ML estimates for known or invented materials (not first-principles results).

Q: What does ML-DFT (r2SCAN) give for Os₃Al on a SiO₂ substrate (remark: a learned potential made the glass)?
A: The unrelaxed work of separation is 1.02 J/m².

Q: What does ML-DFT (r2SCAN) give for the Mg₅Fe (151) surface (Cmmm)?
A: The surface energy is 0.85 J/m².

Task: estimate the ML-DFT (r2SCAN) result for the Sn₃CuHf₂ (01-12) surface (P3m1).
Answer: surface energy 1.02 J/m²

Q: What does ML-DFT (r2SCAN) give for Cu₄La₃P₄ (Immm)?
A: The plasma frequency is 2.81 eV.

Q: What does ML-DFT (r2SCAN) give for Y₂LaS₃ (P-3m1)?
A: The resistivity at 300 K is 28.8 μΩ cm.

Q: What does ML-r2SCAN+U+rVV10 give for PbH₂Cl₄ (C2/m)?
A: The mean electron effective mass is 0.76 electron masses.

Q: What does ML-DFT (r2SCAN) give for RhSi3P3 (P21)?
A: The bulk modulus is 131 GPa.

Task: estimate the ML-r2SCAN+rVV10 with HSE06 band edges result for a N-on-Se substitution (N_Se) in CaGeSe₂ (R-3m) (remark: further charges may be stable).
Answer: transition level above valence band (0/-1) 0.00 eV

Task: estimate the ML-r2SCAN+rVV10 result for a film of Al (100) (Fm-3m) on NaInSe₂ (10-14) (R-3m) (remark: this method failed a lab check).
Answer: work of separation 0.68 J/m²

Q: What does ML-r2SCAN with HSE06 band edges give for N on Te's site in OsTe2 (Pnnm) (in the growth that favours it most) (remark: further charges may be stable)?
A: The formation energy with Fermi level in mid gap is 5.06 eV.

Q: What does ML-RPBE give for the TiFe₂Ba₃O₈ (001) surface (P4/mmm)?
A: The adsorption energy of C by RPBE is 4.14 eV.

Q: What does ML-DFT (r2SCAN) give for the SnNiTe₃ (0001) surface (P3)?
A: The surface energy is 0.09 J/m².